Estimates for ideal, clean interfaces

formula, functional, remark, work of separation W_sep [J m-2]
tetragonal Mo₂N (001)/cubic RuAl (110) junction, ML-estimated r2SCAN+rVV10, -, 3.92
I-42d CuBSe2(101) on I4122 CdAs2(100), ML-estimated r2SCAN+rVV10, -, 0.77
R-3 ScCl3(0001) on P63mc AlN(0001)A, ML-estimated r2SCAN+rVV10, -, 1.01
orthorhombic V₆Si₅ (010)/cubic Ca (100) junction, ML-estimated r2SCAN+rVV10, -, 2.07
OsB₂ (110)–Ru (0001) interface, ML-estimated r2SCAN+rVV10, "this method has passed no lab check, and failed one on pairs that react", 4.7
cubic GeTe (111)/rhombohedral BiI₃ (01-12) junction, ML-estimated r2SCAN+rVV10, -, 0.43
body-centered cubic Mo (110)/cubic Laves phase MgCu₂ (111) junction, ML-estimated r2SCAN+rVV10, -, 3.77
P-6m2 WC(10-10) on P42/nmc ZrO2(001), ML-estimated r2SCAN+rVV10, this method failed a lab check: work of separation, 1.1
Fm-3m Mg2Sn(111) on P63/mmc BaNiO3(10-10), ML-estimated r2SCAN+rVV10, -, 1.51
P4/nmm TaMoN(001) on I-42d AgInTe2(110), ML-estimated r2SCAN+rVV10, this method failed a lab check: work of separation, 0.95
hexagonal Mg (10-10)/hexagonal YB₂ (10-11) junction, ML-estimated r2SCAN+rVV10, -, 1.74
CsCl-type TiRe (110)/rhombohedral Ca₂Pt₃O₈ (0001) junction, ML-estimated r2SCAN+rVV10, this method failed a lab check: work of separation, 3.92
P63/mcm Nb5N6(0001) on Pm-3m AuZn(100), ML-estimated r2SCAN+rVV10, -, 2.2
I41/amd Sn(110) on C2/m Nb6C5(11-1), ML-estimated r2SCAN+rVV10, -, 2.6
cubic SrTe (100)/orthorhombic P₂O₅ (100) junction, ML-estimated r2SCAN+rVV10, -, 0.39
trigonal Ta₂C (0001)/skutterudite IrSb₃ (110) junction, ML-estimated r2SCAN+rVV10, this method failed a lab check: work of separation, 3.14
cubic YB₁₂ (110)/trigonal Te (10-10) junction, ML-estimated r2SCAN+rVV10, this method failed a lab check: work of separation, 1.48
cubic Nb₃Sn (110)/B1 NdTe (100) junction, ML-estimated r2SCAN+rVV10, -, 2.16
Pm-3n V3Si(100) on C2/c BiVO4(110), ML-estimated r2SCAN+rVV10, this method failed a lab check: work of separation, 2.75
body-centered cubic Ra (100)/monoclinic AlNbO₄ (001) junction, ML-estimated r2SCAN+rVV10, this method failed a lab check: work of separation, 0.64
monoclinic Gd₃BiO₃ (100)/orthorhombic Sb₂S₃ (100) junction, ML-estimated r2SCAN+rVV10, -, 0.93
tetragonal NbP (103)/anti-K2NiF4-type Ca₄P₂O (001) junction, ML-estimated r2SCAN+rVV10, this method failed a lab check: work of separation, 0.92
tetragonal ThOS (001)/tetragonal ZnGeAs₂ (100) junction, ML-estimated r2SCAN+rVV10, -, 0.76
cubic ZrB₁₂ (110)/cuprite Cu₂O (110) junction, ML-estimated r2SCAN+rVV10, this method failed a lab check: work of separation, 2.57
rhombohedral LaAlO₃ (10-14)/orthorhombic Rh₂O₃ (001) junction, ML-estimated r2SCAN+rVV10, -, 2.26
I4/mmm In(101) on Fm-3m Au(110), ML-estimated r2SCAN+rVV10, -, 2.13
orthorhombic YGe (001)/TaN (11-20) [P-6m2] junction, ML-estimated r2SCAN+rVV10, -, 2.67
monoclinic Sr₂Ru₃O₁₀ (100)/orthorhombic Ca₃SiO (110) junction, ML-estimated r2SCAN+rVV10, this method failed a lab check: work of separation, 3.21
trigonal ZrS₂ (0001)/monoclinic PrCuS₂ (001) junction, ML-estimated r2SCAN+rVV10, -, 0.37
orthorhombic LaRh (010)/hexagonal YSi₂ (10-10) junction, ML-estimated r2SCAN+rVV10, -, 2.54
P63/mmc Hf(0001) on Pnma GdGaO3(001), ML-estimated r2SCAN+rVV10, this method failed a lab check: work of separation, 3.47
Mn5Si3-type Ti₅Si₃ (0001)/orthorhombic Ag₃PS₄ (010) junction, ML-estimated r2SCAN+rVV10, this method failed a lab check: work of separation, 2.71